# Values estimated by a neural network for known or invented materials (not simulated directly)

We ran ML-r²SCAN+rVV10 with HSE06 band edges on NbPd₃ (101) on top of GaP (100) (remark: this method failed a lab check) and found that its Φ_Bn is 1.47 eV.
We ran ML-r²SCAN+rVV10 on Fe (110) on a Pt₂Si (100) (ThH2 structure) substrate (remark: this method failed a lab check) and found that its reversible work per unit area to separate the interface into two free surfaces is 4.04 J m-2.
When Nb on N's site in Sr2CrN3 (P-1) is calculated with ML-r²SCAN with HSE06 band edges (remark: further charges may be stable), the (0/+) thermodynamic transition level above the valence band edge is 0.97 eV.
We ran ML-r²SCAN on orthorhombic Zr₆NiZn₅ (Immm, no. 71) and found that its compression modulus is 116 GPa.
When a cubic HfMg(100) slab (Fm3̄m, no. 225) is calculated with ML-GGA-PBEsol, the E_vac − E_F is 3.59 eV.
We ran ML-r²SCAN on the 3C-SiC (001)–K interface and found that its specific interfacial energy is 1.87 J m-2.
When a rhombohedral Mg₃Pd₄As(101̄7) slab (R3̄m, no. 166) is calculated with ML-RPBE, the H adsorption energy (RPBE) is -0.25 eV.
When amorphous In3Se90Te7 is calculated with ML-r²SCAN+rVV10 (remark: a learned potential made the glass), the energy of formation is 0.06 eV per atom.
We ran ML-HSE06 with spin–orbit coupling on the interface of Si with MgS₀.₂₅Se₀.₆₈₇₅Te₀.₀₆₂₅, coherently strained to (001)-oriented Hg₀.₆₈₇₅Zn₀.₃₁₂₅S (remark: this method failed a lab check) and found that its E_v(Si) - E_v(MgS₀.₂₅Se₀.₆₈₇₅Te₀.₀₆₂₅) is 1.38 eV.
When monoclinic NaInVS₄F (C2/c, no. 15) is calculated with ML-HSE06, the estimated bandgap is 1.90 eV.
When β-Al1.25In0.5Ga0.25O3/β-Al1.5In0.25Ga0.25O3 on β-Ga2O3(010) is calculated with an ML model of a dielectric-dependent hybrid with spin–orbit coupling (remark: this method failed a lab check), the E_c(β-Al₁.₅In₀.₂₅Ga₀.₂₅O₃) - E_c(β-Al₁.₂₅In₀.₅Ga₀.₂₅O₃) is 0.58 eV.
When the (10-11) surface of Mg2Cr3Si (R-3m) is calculated with ML-r²SCAN, the E_vac − E_F is 3.46 eV.
We ran ML-r²SCAN on orthorhombic K₂CdGe₂O₆ (C222₁, no. 20) and found that its electron effective mass m* is 0.42 m_0.
When PdAs2 on GaAs(110) is calculated with ML-r²SCAN, the specific interfacial energy is 0.99 J m-2.
When an orthorhombic Ga₂Co₃Ag₉Sn₆(010) slab (Cmce, no. 64) is calculated with ML-r²SCAN, the E_vac − E_F is 4.38 eV.
When Ga/Al site exchange in cubic ordered Al₀.₁₂₅Ga₀.₈₇₅As (F4̄3m, no. 216) (charge: 0) is calculated with ML-r²SCAN, the energy cost of swapping two nearby atoms is -0.11 eV.
When monoclinic C₆H₅ON₂Cl (P2₁/c, no. 14) is calculated with ML-r²SCAN+rVV10, the hole eff. mass is 6.2 m_0.
When a hexagonal Re₃Fe₂B₃(213̄0) slab (P6₃/mcm, no. 193) is calculated with ML-r²SCAN, the surface energy is 3.16 J m-2.
When chlorine incorporated on the oxygen sublattice in triclinic C₁₆H₁₆O₅S (P1̄, no. 2) is calculated with ML-HSE06 (remark: further charges may be stable), the (0/+) thermodynamic transition level above the valence band edge is 1.08 eV.
When the interface of ZnSe with Al₀.₆₈₇₅Ga₀.₃₁₂₅As₀.₆₈₇₅P₀.₃₁₂₅, coherently strained to (001)-oriented GaAs is calculated with ML-HSE06 with spin–orbit coupling (remark: this method failed a lab check), the E_v(ZnSe) - E_v(Al₀.₆₈₇₅Ga₀.₃₁₂₅As₀.₆₈₇₅P₀.₃₁₂₅) is -0.50 eV.
We ran ML-r²SCAN with HSE06's shift on a-TaInS (atomic ratio Ta:In:S = 27:11:62) (remark: a learned potential made the glass; this method failed a lab check) and found that its estimated Tauc gap is 2.16 eV.
We ran ML-r²SCAN with HSE06's shift on amorphous B71Ir29 oxide (remark: a learned potential made the glass; this method failed a lab check) and found that its estimated Tauc gap is 4.36 eV.
We ran ML-HSE06 on La2O3-doped SiO2 glass (4.7 mol% La2O3) (remark: a learned potential made the glass) and found that its estimated electronic gap counting tail states is 6.06 eV.
We ran ML-r²SCAN on the interface between AgOs and amorphous ZrO₂ (remark: a learned potential made the glass; this method failed a lab check) and found that its eWF is 4.04 eV.
We ran ML-r²SCAN on a-Zr–Bi–Ti–O (20 at.% Zr, 7.3 at.% Bi, 7.3 at.% Ti and 65.5 at.% O) (remark: a learned potential made the glass) and found that its dielectric constant κ (static) is 25.6.
When orthorhombic CsGd₂CuSe₄ (Cmcm, no. 63) is calculated with ML-r²SCAN+rVV10 and PBEsol, the ε(0) is 15.3.
When an isolated Sn impurity in hexagonal scandium (P6₃/mmc, no. 194) is calculated with ML-r²SCAN, the solution enthalpy referenced to the pure solute element is -1.77 eV.
When tetragonal BiHfIrS₆ (P4̄, no. 81) (300 K) is calculated with ML-r²SCAN, the isotopically pure lattice thermal conductivity is 2.27 W/(m K).
We ran an ML model of a learned potential on amorphous Si45Te34Se21 and found that its mass per unit volume is 3.74 g/cm^3.
We ran ML-HSEsol on tetragonal HgSrSe₂ (I4̄2d, no. 122) and found that its ε(0) is 15.3.
We ran ML-r²SCAN on the (001) surface of BaCu2Ge2O7 (Pnma) (from the bulk band edges) and found that its ionisation energy is 5.96 eV.
When an isolated Cu impurity in rhombohedral tin (R3̄m, no. 166) is calculated with ML-r²SCAN+rVV10, the solution enthalpy referenced to the pure solute element is 1.22 eV.